A fitted model's guesses for known or invented materials (not calculations)

ML-r2SCAN run on Ac₂MgPbO₆ (P2₁/c) finished: cohesive energy with spin-orbit coupling = 5.52 eV/atom